Predictions of a model fitted to DFT for real and hypothetical materials (not calculations):

Calculations on MgCa2SbAs (Cmc2_1) with ML-r2SCAN+rVV10 and r2SCAN yield a m* (hole polaron) of 0.51 mₑ.